AuF4Rh5 (P4/mmm, tetragonal) was studied in ML-r2SCAN, where its smallest principal Drude plasma energy ħω_p equals 1.58 eV.